Task: estimate the ML-r²SCAN result for Mn2RuAg [P-4m2, tetragonal].
Answer: predicted band gap 0.00 eV